# ML estimates for materials that may not exist

body-centered cubic W(110) on hexagonal HfB2(10-11) by ML-r2SCAN+rVV10 (remark: this method failed a lab check) => ideal work of separation (W_sep) 4.8 J m⁻²
Ge2AsP2O [P422, No. 89] by ML-r2SCAN+rVV10 (remark: without LO-TO splitting) => highest phonon wavenumber at q = 0 (without LO–TO splitting) 606 cm⁻¹
FeMnNpCaO6 [Pnma, No. 62] by ML-r2SCAN+U => compression modulus 154 GPa
monolayer MoSe2 on HfN(100) by ML-r2SCAN+rVV10 => unrelaxed work of separation W_sep 1.3 J m⁻²
amorphous SiO2/HfO2 with an oxide layer of 75% Nb and 25% Li by ML-r2SCAN (remark: a learned potential made the glass; this method failed a lab check; the HfO2 is largely crystalline) => threshold voltage shift -0.43 V
Ni6ZnAl6Ti2As [P1, No. 1] by ML-r2SCAN => free-carrier plasma frequency 2.4 eV
ZnSnTe3 [Pnma] by ML-r2SCAN+rVV10 => effective hole mass 0.5 m0
Lu4Ca3O9 [R3, No. 146], vacant Ca site, in the growth limit that most favours this defect by ML-r2SCAN with HSE06 band edges (remark: further charges may be stable) => defect formation energy E^f for a mid-gap Fermi level 0.2 eV
Cd2KCsSb2 [P-3m1, No. 164] by ML-HSE06 => estimated band gap 0.7 eV
Hg6DySmCa3O12 [P-1, No. 2] by ML-r2SCAN, quasi-harmonic to first order => r2SCAN-calculated average linear thermal expansivity at T = 300 K 8 ppm/K
NaTaSiO5 [C2/c] by ML-r2SCAN => effective hole mass 3.2 m0
GaSn9Mo3Pt2Rh [P4/mmm] by ML-r2SCAN => estimated band gap 0.0 eV
largely disordered Cd3Tc on amorphous HfO2 with 4.5 O/nm² between them by ML-r2SCAN (remark: a learned potential made the glass; this method failed a lab check) => Φ_m,eff 4.8 eV
KYbAl4H16 [C2/c, No. 15] by ML-r2SCAN and HSE06 => optical dielectric constant 2.9
GaIr4Ca2Si3(111) slab [P-4m2, No. 115] by ML-RPBE => S adsorption energy (RPBE) -1.7 eV
V(110) in contact with orthorhombic perovskite-structured SrSnO3(001) by ML-r2SCAN+rVV10 (remark: this method failed a lab check) => separation work 4.1 J m⁻²
Ti3N2(150) slab [Immm, No. 71] by ML-r2SCAN => E_surf 1.9 J m⁻²
NaAs [P2_12_12_1, No. 19], vacant As site by ML-DD-RSH-CAM (remark: further charges may be stable) => (0/1−) thermodynamic transition level above the valence band edge 0.9 eV
PrTeF [Pmmn], interstitial As by an ML model of the study of a defect (r2SCAN+rVV10, against HSE06's band edges) (remark: further charges may be stable) => ΔH_f of the defect at E_F = E_VBM + E_g/2 in its most favorable growth limit 2.3 eV
Hg5O4 [Pc] by ML-r2SCAN => formation energy from the elements -0.4 eV/atom
interface between ScRh and CdSe(000-1) by ML-r2SCAN => interfacial energy -0.1 J m⁻²
H18C9N4O5 [C2/c], N on H's site by ML-HSE06 (remark: further charges may be stable) => (1+/0) thermodynamic transition level above the valence band edge 1.0 eV
Pb4V2TlAsO13 [Pmn21] by ML-r2SCAN => compression modulus 56 GPa
two-layer In2S5 by ML-r2SCAN+rVV10 (remark: this method failed a lab check) => work of adhesion (W_ad) 0.38 J m⁻²
amorphous Ge34Se66 by ML-r2SCAN with HSE06's shift (remark: a learned potential made the glass; this method failed a lab check) => estimated E_g (Tauc) 1.5 eV
Y6AsP3Se2 [C2/m, No. 12] by ML-r2SCAN => shear elastic modulus 59 GPa
GaCu2Y5(110) slab [P4/mmm, No. 123] by ML-r2SCAN => E_surf 1.1 J m⁻²
interface of In0.375Al0.4375Ga0.1875As with In0.125Al0.5Ga0.375As0.25Sb0.75 on a (001) GaSb substrate by ML-HSE06+SOC (remark: this method failed a lab check) => conduction band offset (In0.125Al0.5Ga0.375As0.25Sb0.75 relative to In0.375Al0.4375Ga0.1875As) 0.6 eV
Sb2RhNiAl [R-3m] by ML-r2SCAN => compression modulus 120 GPa
amorphous Ta29La25Zr24Al22 oxide by ML-r2SCAN+rVV10 (remark: a learned potential made the glass) => ΔE_f -3.4 eV/atom
PdLuLiGe2 [I-4m2, No. 119] by ML-r2SCAN => estimated band gap 0.0 eV
TaHoO3 [Ima2, No. 46] by ML-HSE06 (remark: 4f levels left out) => estimated band gap 2.2 eV